Neural-network predictions for real and hypothetical materials:

compound	theory	remark	unrelaxed work of separation [J m⁻²]
largely disordered ScV on amorphous HfO2 with 4.5 O/nm² between them	ML-r²SCAN	a learned potential made the glass	3.96
Pd₃Ta/a-HfO₂	ML-r²SCAN	a learned potential made the glass	1.64
Co₃Rh/a-HfO₂	ML-r²SCAN	a learned potential made the glass	1.93
crystalline ReTa/a-ZrO₂	ML-r²SCAN	a learned potential made the glass	3.78
crystalline Ta3Hf on amorphous ZrO2	ML-r²SCAN	a learned potential made the glass	3.86
largely disordered La₃Al/a-ZrO₂, with 2 interfacial O atoms per nm²	ML-r²SCAN	a learned potential made the glass	4.30
Ag₃Ca/a-Al₂O₃	ML-r²SCAN	a learned potential made the glass	1.69
IrY on amorphous HfO2	ML-r²SCAN	a learned potential made the glass	3.20
Sb3Hf on amorphous HfSiO4	ML-r²SCAN	a learned potential made the glass	0.44
crystalline HfTiN₂/a-ZrO₂	ML-r²SCAN	a learned potential made the glass	2.58
Zn₃Ba/a-ZrO₂	ML-r²SCAN	a learned potential made the glass	1.89
cobalt monoantimonide/a-HfSiO₄, with 4.5 interfacial O atoms per nm²	ML-r²SCAN	a learned potential made the glass	1.04
crystalline beryllium mononitride/a-ZrO₂	ML-r²SCAN	a learned potential made the glass	2.93
PtRe/a-ZrO₂, with 2 interfacial O atoms per nm²	ML-r²SCAN	a learned potential made the glass	2.59
Os₃Ta/a-HfSiO₄	ML-r²SCAN	a learned potential made the glass	1.62
crystalline W₃TaN₄/a-HfSiO₄, with 4.5 interfacial O atoms per nm²	ML-r²SCAN	a learned potential made the glass	2.56
crystalline PtVN₂/a-Al₂O₃, with 2 interfacial O atoms per nm²	ML-r²SCAN	a learned potential made the glass	2.32
crystalline WIrC2 on amorphous Al2O3	ML-r²SCAN	a learned potential made the glass	1.17
Zr₃Nb/a-SiO₂	ML-r²SCAN	a learned potential made the glass	3.11
crystalline W₃Pt/a-ZrO₂, with 4.5 interfacial O atoms per nm²	ML-r²SCAN	a learned potential made the glass	3.33
crystalline BiIrN₂/a-SiO₂	ML-r²SCAN	a learned potential made the glass	0.46
W3La on amorphous HfO2 with 4.5 O/nm² between them	ML-r²SCAN	a learned potential made the glass	2.98
crystalline W₃MoN₄/a-HfSiO₄, with 7 interfacial O atoms per nm²	ML-r²SCAN	a learned potential made the glass	2.29
crystalline Hf₃MoN₄/a-HfSiO₄	ML-r²SCAN	a learned potential made the glass	0.87